# ML estimates for known or invented materials

Compound; Space group; Functional; Effective hole mass [m0]
Cl12 Cs1 Cu3 Pt1 Sc1; P1̄; ML-r²SCAN+rVV10; 9.3
Mg3Be7Zn14Te24; C2/m; ML-r²SCAN; 0.64
H1 In1 S1 Se1; Cmc2₁; ML-r²SCAN+rVV10; 0.80
Cr1 H2 O10 P3; P2₁/c; ML-r²SCAN+U; 14.8
Tl2NpGeS4; P2/m; ML-r²SCAN+rVV10; 0.53
Ge2 Si1 Sn1; I4̄2d; ML-r²SCAN; 0.231
Au3 I12 Ir1 Na4 O42 Ra2; P1̄; ML-r²SCAN; 17.1
Al1 H1 Hg1 O5 Si1; Pnma; ML-r²SCAN; 2.64